Estimated by a model fitted to DFT

[surrogate HSE06] B3 AlAs, In_Al substitutional defect with C on the As sublattice as its nearest neighbour: energy lowering upon pairing, C_As(-1) + In_Al(0) → C_As–In_Al(-1) = 0.12 eV
[estimated HSE06] m-HfO2, Te_O-Li_i complex: defect-pair binding energy for Te_O(+2) + Li_i(+1) → Te_O–Li_i(+3) = -0.02 eV
[ML-HSE06] β-Ga2O3, K at an interstitial site directly beside In occupying one Ga site: complex binding energy, In_Ga(0) + K_i(+1) → In_Ga–K_i(+1) = 0.06 eV
[ML-HSE06] CaF2 (Fm-3m), W_Ca substitution beside a Na atom occupying a Ca site: stabilization energy of the pair in Na_Ca(0) + W_Ca(+2) → Na_Ca–W_Ca(+2) = 0.28 eV
[ML-HSE06] α-quartz SiO2, I_O-Sn_Si pair: energy gain upon I_O(+2) + Sn_Si(0) + h⁺ → I_O–Sn_Si(+3) = 1.29 eV
[surrogate HSE06] zinc-blende GaAs (F-43m), Al_Ga substitutional defect in the first coordination shell of F substituting for As: binding energy (positive if they attract) (Al_Ga(0) + F_As(-2) → Al_Ga–F_As(-2)) = 0.61 eV
[ML-HSE06] tetragonal SrTiO3, substitutional Ca on the Ti sublattice paired with a Cu atom at an interstitial site: Fermi-level-dependent binding energy at mid-gap = 0.18 eV
[ML-estimated DFT-HSE06] 4H-SiC (P63mc), C on Si's site next to vanadium (V, which isn't a vacancy) on C's site: association energy (energy cost of separating the pair) for EF at midgap = 1.78 eV
[ML-predicted HSE] wurtzite zinc(II) oxide, interstitial vanadium neighboring a Sn dopant on a Zn site: pairing energy (energy released on pairing) for (Sn_Zn–vanadium_i)•• from Sn_Zn• + vanadium_i• = -0.16 eV
[estimated HSE06] wurtzite AlN, Y at a site normally held by Al with one Na atom in an interstitial position as its nearest neighbour: binding energy (positive if they attract) (between neutral defects) = 0.35 eV
[estimated HSE06] diamond cubic Si (Fd-3m), Pd in place of one Si atom next to Te replacing a Si atom: energy lowering upon pairing, Pd_Si(0) + Te_Si(+1) → Pd_Si–Te_Si(+1) = 1.34 eV
[ML-estimated HSE06] monoclinic ZrO2, Hf on Zr's site next to P on O's site: pair binding energy (Hf_Zr(0) + P_O(+3) → Hf_Zr–P_O(+3)) = 0.1 eV